Learned estimates of DFT results (not simulated directly)

Task: estimate the ML-HSE06 result for F on O's site in SrHfO3 [Pnma] (remark: further charges may be stable).
Answer: E(+1/0) - E_VBM 5.88 eV

Q: What does ML-r²SCAN with HSE06 band edges give for an Al dopant on a Mg site in monoclinic WMgBa₂O₆ [#14] (remark: further charges may be stable)?
A: The E(+1/0) - E_VBM is 3.84 eV.

Task: estimate the ML-HSE06 result for a H-on-Y antisite in triclinic Y₇H₂O₇F₅ [#2] (remark: further charges may be stable).
Answer: E(+1/0) - E_VBM 1.33 eV

Q: What does ML-HSE06 give for an Al dopant on a Gd site in orthorhombic Gd₄GeO₈ [#62] (remark: further charges may be stable)?
A: The E(+1/0) - E_VBM is 0.84 eV.

Task: estimate the ML-r²SCAN with HSE06 band edges result for Fe on In's site in PrInO3 [Pnma] (remark: further charges may be stable; 4f levels left out).
Answer: E(+1/0) - E_VBM 1.21 eV

Q: What does ML-DD-RSH-CAM give for an Al dopant on a Mg site in monoclinic CdMg₂Se₃ [#9] (remark: further charges may be stable)?
A: The E(+1/0) - E_VBM is 3.61 eV.

Q: What does ML-DD-RSH-CAM give for Li on Sr's site in SrSnS3 [Cmce] (remark: further charges may be stable)?
A: The E(+1/0) - E_VBM is 0.39 eV.

Q: What does ML-r²SCAN with HSE06 band edges give for a Si dopant on a Ga site in orthorhombic Ga₄SrO₇ [#31] (remark: further charges may be stable)?
A: The E(+1/0) - E_VBM is 4.54 eV.

Q: What does ML-r²SCAN+rVV10 with HSE06 band edges give for a Te dopant on a Bi site in monoclinic Bi₃LaSe₆ [#11] (remark: further charges may be stable)?
A: The E(+1/0) - E_VBM is 0.99 eV.

Q: What does ML-HSE06 give for the Li interstitial in monoclinic ZrI₂ [#11] (remark: further charges may be stable)?
A: The E(+1/0) - E_VBM is 0.53 eV.

Q: What does ML-DD-RSH-CAM give for Be on B's site in CsTaB2O6 [Pmn21] (remark: further charges may be stable)?
A: The E(+1/0) - E_VBM is 1.91 eV.

Task: estimate the ML-r²SCAN with HSE06 band edges result for a missing Ge atom in monoclinic ZrGeO₄ [#13] (remark: further charges may be stable).
Answer: E(+1/0) - E_VBM 1.57 eV

Q: What does ML-r²SCAN with HSE06 band edges give for a missing Sn atom in monoclinic SnMgAsP [#9] (remark: further charges may be stable)?
A: The E(+1/0) - E_VBM is 0.37 eV.

Task: estimate the ML-HSE06 result for In on Cd's site in ZnCdTe2 [Pmn21] (remark: further charges may be stable).
Answer: E(+1/0) - E_VBM 1.69 eV

Task: estimate the ML-r²SCAN with HSE06 band edges result for a S-on-Se antisite in rhombohedral In₂FeSe₃S [#166] (remark: further charges may be stable).
Answer: E(+1/0) - E_VBM 0.17 eV

Task: estimate the ML-r²SCAN+rVV10 with HSE06 band edges result for a missing H atom in triclinic S₁₀H₆Br₂O₄ [#2] (remark: further charges may be stable).
Answer: E(+1/0) - E_VBM 0.82 eV

Task: estimate the ML-r²SCAN+rVV10 with HSE06 band edges result for a Br dopant on a Se site in triclinic Rb₄Th₂P₆Se₁₈ [#2] (remark: further charges may be stable).
Answer: E(+1/0) - E_VBM 1.17 eV

Q: What does ML-r²SCAN with HSE06 band edges give for Li on Ca's site in CaGa2O4 [Fddd] (remark: further charges may be stable)?
A: The E(+1/0) - E_VBM is 0.56 eV.

Task: estimate the ML-HSE06 result for interstitial Sc in ScB3O6 [Ibam] (remark: further charges may be stable).
Answer: E(+1/0) - E_VBM 5.15 eV

Task: estimate the ML-HSE06 result for interstitial O in BiGa2O4F [P32] (remark: further charges may be stable).
Answer: E(+1/0) - E_VBM 1.18 eV

Q: What does ML-r²SCAN+rVV10 with HSE06 band edges give for interstitial Ba in rhombohedral In₂BaP₂ [#166] (remark: further charges may be stable)?
A: The E(+1/0) - E_VBM is 0.73 eV.

Q: What does ML-HSE06 give for a Te-on-As antisite in rhombohedral LaCdAsTe [#160] (remark: further charges may be stable)?
A: The E(+1/0) - E_VBM is 1.57 eV.

Task: estimate the ML-r²SCAN with HSE06 band edges result for the In interstitial in cubic Be₂C [#225] (remark: further charges may be stable).
Answer: E(+1/0) - E_VBM 1.92 eV

Task: estimate the ML-r²SCAN with HSE06 band edges result for the H interstitial in trigonal VBaSbO₆ [#157] (remark: further charges may be stable).
Answer: E(+1/0) - E_VBM 2.53 eV